Formula  Space group  Case  Method  Activation energy for migration [eV]
PdHfS<sub>2</sub>  P3m1, trigonal  migration of the sulfur vacancy, ion charge: 1, path: the easiest  ML-r2SCAN on a learned potential's paths  1.30
Ta<sub>4</sub>Tl<sub>2</sub>CuSi<sub>3</sub>O<sub>18</sub>  Ama2, orthorhombic  migration of the thallium vacancy, ion charge: 1, path: the easiest  ML-r2SCAN on a learned potential's paths  1.48
CsAsS  R-3, rhombohedral  sulfur hopping between interstitial positions, path: the easiest  ML-HSE06 on a learned potential's paths  0.61
PdTiRuO<sub>6</sub>  Cmmm, orthorhombic  migration of the oxygen vacancy, path: the easiest  ML-r2SCAN on a learned potential's paths  1.17
ScCo<sub>2</sub>Si  Fm-3m, cubic  migration of the cobalt vacancy, path: the easiest  ML-r2SCAN on a learned potential's paths  1.68
Sr6ScAs(BO3)6  R-3  Sr migration by the vacancy mechanism, charge: 2, path: the easiest  ML-r2SCAN+U on a learned potential's paths  1.63
WNi12Ge3  Im-3m  W migration by the vacancy mechanism, path: the easiest  ML-r2SCAN on a learned potential's paths  2.32
Sc<sub>2</sub>SiSe<sub>5</sub>  P6<sub>3</sub>/mmc, hexagonal  migration of the silicon vacancy, ion charge: 2, path: the easiest  ML-r2SCAN+rVV10 on a learned potential's paths  1.11